NbSePt [R3m]; ML-r2SCAN+rVV10; stiffness coefficient c13 44 GPa
InPt5Y6 [Immm]; ML-r²SCAN; stiffness coefficient c13 82 GPa
Zr4Co3 [R-3m]; ML-r²SCAN; stiffness coefficient c13 82 GPa
C12F12BiBr3N2 [P-1]; ML-r2SCAN+rVV10; stiffness coefficient c13 10 GPa
C20H22Rh2Bi2O8 [P2/c]; ML-r2SCAN+rVV10; stiffness coefficient c13 9 GPa
Sc4Ca5Al [P4/m]; ML-r²SCAN; stiffness coefficient c13 22 GPa
Sr4NdAl4Rh [Fdd2]; ML-r²SCAN; stiffness coefficient c13 26 GPa
NiEuGe [P2_1/c]; ML-r²SCAN; stiffness coefficient c13 45 GPa
V3TlO9 [C2/c]; ML-r²SCAN; stiffness coefficient c13 17 GPa
Sr2Mg5Ga3 [P-4m2]; ML-r²SCAN; stiffness coefficient c13 29 GPa
PdLi2O2 [Immm]; ML-r²SCAN; stiffness coefficient c13 63 GPa
Sm2(SeO3)3 [P63/m]; ML-r²SCAN; stiffness coefficient c13 19 GPa